formula, theory, remark, work of separation [J/m²]
Fm-3m Cs2GeF6(111) on C2/m Al2O3(100), ML-r2SCAN+rVV10, this method failed a lab check, 0.30
orthorhombic copper antimony disulfide (001) on tetragonal CuBSe2(110), ML-r2SCAN+rVV10, this method failed a lab check, 0.41
hexagonal yttrium fluorosulfide (10-10) on C54 RuAl2(001), ML-r2SCAN+rVV10, this method failed a lab check, 0.80
cubic niobium-tin(110) on monoclinic yttrium disilicate (110), ML-r2SCAN+rVV10, this method failed a lab check, 1.74
orthorhombic platinum monogermanide (101) on half-Heusler yttrium platinum antimonide (110), ML-r2SCAN+rVV10, this method failed a lab check, 2.22
monoclinic lead sesquioxide (100) on cubic gallium arsenide (100), ML-r2SCAN+rVV10, this method failed a lab check, 1.29
orthorhombic yttrium orthoaluminate (100) on tetragonal copper gallium diselenide (101), ML-r2SCAN+rVV10, this method failed a lab check, 0.81
F-43m CuI(110) on C2/m Ga2O3(100), ML-r2SCAN+rVV10, this method failed a lab check, 0.19
cubic yttrium monoselenide (100) on tetragonal palladium(II) selenide (100), ML-r2SCAN+rVV10, this method failed a lab check, 1.95
body-centered cubic molybdenum(100) on orthorhombic KAs(001), ML-r2SCAN+rVV10, this method failed a lab check, 1.37
"cubic sodium chloride (100) on face-centered cubic gold(100), lattice match 3", ML-r2SCAN+rVV10, this method failed a lab check, 0.48
"hexagonal yttrium disilicide (11-20) on monoclinic titanium trisulfide (001), lattice match 2", ML-r2SCAN+rVV10, this method failed a lab check, 0.73
"CuAu-type NbIr(101) on cubic silicon(110), lattice match 2", ML-r2SCAN+rVV10, this method failed a lab check, 3.71
"full-Heusler Co2MnAl(110) on cubic AuZn(110), lattice match 3", ML-r2SCAN+rVV10, this method failed a lab check, 3.37
β-Ta2N(0001) on orthorhombic zinc orthostannate (101) [spinel (111)], ML-r2SCAN+rVV10, this method failed a lab check, 3.03
tetragonal K2MgH4(001) on orthorhombic SrCaSi(001), ML-r2SCAN+rVV10, this method failed a lab check, 0.44